Estimates for ideal, clean interfaces

Q: What does surrogate r2SCAN+rVV10 give for an YZn(110)/BP(110) junction (remark: this method failed a lab check: work of separation)?
A: The work of interfacial separation is 2.5 J/m2.

Q: What does surrogate r2SCAN+rVV10 give for the interface between Ca(111) and ZnO(11$\bar{2}$0) (wurtzite type) (remark: this method failed a lab check: a work of adhesion's change between two substrates)?
A: The work of separation (WoS) is 2.01 J/m2.

Q: What does surrogate r2SCAN+rVV10 give for a NbSe$_{2}$(0001)/In(110) junction?
A: The work of interfacial separation is 0.77 J/m2.

Task: estimate the surrogate r2SCAN+rVV10 result for a CaPdF$_{6}$(01$\bar{1}$2)/rhombohedral Ga$_{2}$O$_{3}$(0001) junction.
Answer: work of interfacial separation 0.6 J/m2

Q: What does surrogate r2SCAN+rVV10 give for a Ru(10$\bar{1}$0)/InAs(100) junction (remark: this method failed a lab check: work of separation)?
A: The work of interfacial separation is 3.08 J/m2.

Task: estimate the surrogate r2SCAN+rVV10 result for a CoGa(110)/Nb$_{3}$B$_{4}$(101) junction.
Answer: work of interfacial separation 3.72 J/m2

Q: What does surrogate r2SCAN+rVV10 give for a rhombohedral Al$_{2}$O$_{3}$(01$\bar{1}$2)/PtS(112) junction?
A: The work of interfacial separation is 0.96 J/m2.

Q: What does surrogate r2SCAN+rVV10 give for a V$_{3}$Ge(100)/Pt$_{5}$Se$_{4}$(001) junction?
A: The work of interfacial separation is 2.88 J/m2.

Q: What does surrogate r2SCAN+rVV10 give for a RuSb$_{2}$(101)/Li$_{3}$Sb(100) junction?
A: The work of interfacial separation is 1.55 J/m2.

Q: What does surrogate r2SCAN+rVV10 give for an AlTi$_{4}$N$_{3}$(0001)/SrCaSn(100) junction (remark: this method failed a lab check: work of separation)?
A: The work of interfacial separation is 1.53 J/m2.

Task: estimate the surrogate r2SCAN+rVV10 result for a Hf$_{2}$Ge(112)/RuO$_{2}$(101) junction.
Answer: work of interfacial separation 5.2 J/m2

Task: estimate the surrogate r2SCAN+rVV10 result for an Y$_{5}$Ge$_{3}$(10$\bar{1}$0)/Ni$_{3}$Se$_{2}$(10$\bar{1}$1) junction.
Answer: work of interfacial separation 2.37 J/m2

Task: estimate the surrogate r2SCAN+rVV10 result for a tetragonal BaTiO$_{3}$(110)/TiS$_{3}$(001) junction.
Answer: work of interfacial separation 0.33 J/m2

Task: estimate the surrogate r2SCAN+rVV10 result for a Fe(110)/monoclinic BiVO$_{4}$(010) junction (remark: this method failed a lab check: work of separation).
Answer: work of interfacial separation 1.84 J/m2

Task: estimate the surrogate r2SCAN+rVV10 result for a RhSi(111)/PrB$_{6}$(111) junction.
Answer: work of interfacial separation 2.61 J/m2

Task: estimate the surrogate r2SCAN+rVV10 result for a Li(100)/Ba$_{2}$NF(10$\bar{1}$4) junction (remark: this method failed a lab check: work of separation).
Answer: work of interfacial separation 0.72 J/m2